Estimated by a model fitted to DFT

Compound, Space group, System, Method, Result
beta-Si3N4, P63/m, Na_Si-K_i complex, ML-predicted HSE06, pair binding energy (Na_Si(-2) + K_i(+1) → Na_Si–K_i(-1)) 2.01 eV
θ-Al2O3, -, Br at a site normally held by O with an extra Ni atom between lattice sites as its nearest neighbour, ML-estimated HSE06, binding energy (positive if they attract) (between neutral defects) 0.7 eV
diamond, -, nearest-neighbor pair of a C interstitial and an Au atom occupying a C site, estimated HSE06, binding energy of the neutral pair 4.71 eV
m-ZrO2, -, V_O-Na_i complex, ML-estimated HSE06, binding energy (positive if they attract) (Fermi level at the conduction band's bottom) 1 eV